Machine-learning estimates, not calculations

B on Hf's site next to Mg on Hf's site in monoclinic HfO2 (space group P21/c) was studied in surrogate HSE06, where its binding energy of the complex (energy cost of separating the pair) for B_Hf′′ + Mg_Hf′′ ⇌ (B_Hf–Mg_Hf)′′′′ equals -0.4 eV.